A fitted model's guesses for materials that may not exist (not calculations).

## Pt(001) on a LiGaO<sub>2</sub>(100) (β-NaFeO2 type) substrate
ML-r²SCAN+rVV10 with HSE06 band edges results
Φ<sub>Bn</sub>: 2.23 eV

## Cu3Au(111) on Mg2SiO4(100) (olivine structure)
ML-r²SCAN+rVV10 with HSE06 band edges results
Φ<sub>Bn</sub>: 3.68 eV

## Pt(111) on CaTiO3(100) (orthorhombic perovskite structure)
ML-r²SCAN+rVV10 with HSE06 band edges results
Φ<sub>Bn</sub>: 0.74 eV

## Y(0001) on a Ta<sub>3</sub>N<sub>5</sub>(110) (pseudobrookite type) substrate
ML-r²SCAN+rVV10 with HSE06 band edges results
Φ<sub>Bn</sub>: 0.23 eV

## Co(0001) on a LaScO<sub>3</sub>(010) (orthorhombic perovskite type) substrate
ML-r²SCAN+rVV10 with HSE06 band edges results
Φ<sub>Bn</sub>: 3.00 eV

## Nb(110) on Mg2SiO4(100) (olivine structure)
ML-r²SCAN+rVV10 with HSE06 band edges results
Φ<sub>Bn</sub>: 2.41 eV

## Cu3Au(111) on LaInO3(010) (orthorhombic perovskite structure)
ML-r²SCAN+rVV10 with HSE06 band edges results
Φ<sub>Bn</sub>: 2.21 eV

## Cd(0001) on a ZrO<sub>2</sub>(001) (baddeleyite structure) substrate
ML-r²SCAN+rVV10 with HSE06 band edges results
Φ<sub>Bn</sub>: 0.91 eV

## Rh(001) on a LaScO<sub>3</sub>(100) (orthorhombic perovskite type) substrate
ML-r²SCAN+rVV10 with HSE06 band edges results
Φ<sub>Bn</sub>: 2.67 eV

## Pt(001) on an YF<sub>3</sub>(001) (β-YF3 type) substrate
ML-r²SCAN+rVV10 with HSE06 band edges results
Φ<sub>Bn</sub>: 5.38 eV

## CoAl(110) on Nb2O5(110) (B-type pentoxide structure)
ML-r²SCAN+rVV10 with HSE06 band edges results
Φ<sub>Bn</sub>: 0.72 eV

## Au(111) on a BeO(11−20) (wurtzite type) substrate
ML-r²SCAN+rVV10 with HSE06 band edges results
Φ<sub>Bn</sub>: 5.69 eV

## CoAl(110) on a Li<sub>3</sub>PO<sub>4</sub>(110) (lithiophosphate type) substrate
ML-r²SCAN+rVV10 with HSE06 band edges results
Φ<sub>Bn</sub>: 4.60 eV

## Bi(0001) on a BaWO<sub>4</sub>(101) (scheelite type) substrate
ML-r²SCAN+rVV10 with HSE06 band edges results
Φ<sub>Bn</sub>: 3.30 eV

## Cd(0001) on a Sr-terminated SrZrO<sub>3</sub>(101) (orthorhombic perovskite type) substrate
ML-r²SCAN+rVV10 with HSE06 band edges results
Φ<sub>Bn</sub>: 2.08 eV

## In(101) on LiCl(001) (rock salt structure)
ML-r²SCAN+rVV10 with HSE06 band edges results
Φ<sub>Bn</sub>: 3.65 eV

## CuAu(101) on a Ti-terminated CaTiO<sub>3</sub>(010) (orthorhombic perovskite type) substrate
ML-r²SCAN+rVV10 with HSE06 band edges results
Φ<sub>Bn</sub>: 0.59 eV

## V(110) on a Sr-terminated SrZrO<sub>3</sub>(101) (orthorhombic perovskite type) substrate
ML-r²SCAN+rVV10 with HSE06 band edges results
Φ<sub>Bn</sub>: 0.79 eV

## Sn(100) on a La-terminated La<sub>2</sub>SiO<sub>5</sub>(010) (X1 oxyorthosilicate type) substrate
ML-r²SCAN+rVV10 with HSE06 band edges results
Φ<sub>Bn</sub>: 2.42 eV

## CuZn(110) on CaTiO3(001) (orthorhombic perovskite structure)
ML-r²SCAN+rVV10 with HSE06 band edges results
Φ<sub>Bn</sub>: 0.27 eV

## Pt(001) on a V<sub>2</sub>O<sub>5</sub>(001) (shcherbinaite type) substrate
ML-r²SCAN+rVV10 with HSE06 band edges results
Φ<sub>Bn</sub>: 0.51 eV

## CuAu(101) on LiGaO2(010) (β-NaFeO2 structure)
ML-r²SCAN+rVV10 with HSE06 band edges results
Φ<sub>Bn</sub>: 1.99 eV

## Pd(111) on a MgTiO<sub>3</sub>(10−14) (ilmenite type) substrate
ML-r²SCAN+rVV10 with HSE06 band edges results
Φ<sub>Bn</sub>: 1.75 eV

## AgMg(110) on CuAlO2(01−12) (delafossite structure)
ML-r²SCAN+rVV10 with HSE06 band edges results
Φ<sub>Bn</sub>: 1.36 eV